# Estimates from a network trained on simulations for known or invented materials (not first-principles results)

Q: What does ML-r2SCAN meta-GGA give for a NiSi(112̄2) slab (P6₃/mmc, #194)?
A: The H₂O adsorption energy (r2SCAN) is -0.67 eV.

Q: What does ML-r2SCAN meta-GGA give for a film of crystalline IrTiN₂ on a-HfO₂ (remark: a learned potential made the glass; this method failed a lab check)?
A: The effective work function is 4.14 eV.

Q: What does ML-r2SCAN+rVV10 give for a-Al₀.₈La₀.₁W₀.₁O₁.₆₅ (remark: a learned potential made the glass)?
A: The mass density is 4.21 g cm⁻³.

Task: estimate the ML-r2SCAN+rVV10 result for Li6Ce3As4P2 (P-1).
Answer: estimated energy band gap 0.66 eV

Task: estimate the ML-HSEsol result for AuAc₂Rb₃S₄ (P2₁/m, #11).
Answer: optical dielectric constant 4.51

Task: estimate the ML-HSE06 hybrid DFT result for Ga2Ge2O7 (Cm).
Answer: εs 9.4

Q: What does ML-r2SCAN meta-GGA give for FeSi₃ (Pnma, #62) (remark: without LO-TO splitting)?
A: The highest Γ-point phonon frequency is 501 1/cm.

Task: estimate the ML-r2SCAN meta-GGA result for U₃MgRb₄O₁₂ (Im3̄m, #229).
Answer: εs 15.6

Q: What does ML-r2SCAN meta-GGA give for TiSc₃O (Pm3̄m, #221)?
A: The Drude plasma energy ħΩ_p is 2.15 eV.

Task: estimate the ML-HSE06 hybrid DFT result for a manganese atom occupying a scandium lattice site (MnSc) in AgScSi (F4̄3m, #216) (remark: further charges may be stable).
Answer: (+/0) donor level above the valence band 0.01 eV

Task: estimate the ML-r2SCAN meta-GGA result for a Co₂AlScZr₆Mg₁₀(0001) slab (R3m, #160).
Answer: O adsorption energy (r2SCAN) -2.58 eV

Q: What does ML-r2SCAN meta-GGA give for a-Si₀.₇₂La₀.₂₈O₁.₈₆ (remark: a learned potential made the glass)?
A: The estimated energy gap including band tails is 4.53 eV.

Task: estimate the ML-r2SCAN meta-GGA result for amorphous Si67Y22Al11 oxide (remark: a learned potential made the glass).
Answer: static relative permittivity εr 6.84

Q: What does ML-r2SCAN+rVV10 with HSE06 band edges give for the Re(0001)/HfSe₂ monolayer junction (remark: this method failed a lab check)?
A: The Ec − EF at the interface is 0.21 eV.

Task: estimate the ML-r2SCAN with HSE06's shift result for a-Ge₀.₅₈Te₀.₄₂ (remark: a learned potential made the glass; this method failed a lab check).
Answer: estimated Tauc gap 0.34 eV

Q: What does an ML model of the study of adsorption in HSE06+D4 (starting from r2SCAN's structures) give for an AuCu₂Ni(110) slab (Fm3̄m, #225)?
A: The adsorption energy E_ads of OH calculated using HSE06 with the D4 dispersion correction is -0.02 eV.

Q: What does ML-r2SCAN meta-GGA give for an Al₃YO₆(011̄5) slab (R3, #146)?
A: The surface energy σ is 1.47 J/m2.

Q: What does ML-r2SCAN meta-GGA give for antimony in titanium at 850 K?
A: The intergranular segregation free energy is -0.30 eV.

Task: estimate the ML-r2SCAN meta-GGA result for a-Te₀.₆₇Se₀.₂₄Ge₀.₀₉ (remark: a learned potential made the glass).
Answer: static relative permittivity εr 26.9

Q: What does ML-r2SCAN with HSE06's shift give for a-Ga₀.₄₃Ca₀.₃Se₀.₂₇ (remark: a learned potential made the glass; this method failed a lab check)?
A: The estimated Tauc gap is 1.77 eV.

Task: estimate the ML-RPBE result for a Ga₃Ru₄Nb(112) slab (Pmmm, #47).
Answer: RPBE-calculated hydrogen adsorption energy ΔE_H* -0.63 eV

Q: What does ML-r2SCAN meta-GGA give for Sr₄Ba₃O₇ (Immm, #71) (for T = 300 K)?
A: The phonon thermal conductivity of the isotopically pure crystal is 2.34 W/(m·K).

Task: estimate the ML-r2SCAN+rVV10 with HSE06 band edges result for Na(110)/tetragonal zirconia-type ZrO₂(101).
Answer: Ec − EF at the interface 0.57 eV

Q: What does ML-r2SCAN+U give for Ni3PdF8 (Cmmm)?
A: The E_form is -2.04 eV atom⁻¹.